A fitted model's guesses for real and hypothetical materials (not first-principles results)

| compound | symmetry | functional | predicted Eg [eV] |
|---|---|---|---|
| Ag4SiO4 | C2 | ML-HSE06 | 1.51 |
| AmIn2Se4 | Cccm | ML-HSE06 | 0.90 |
| Be4Te3Se | I-42m | ML-HSE06 | 2.76 |
| BeHg4Te5 | I-4 | ML-HSEsol | 0.67 |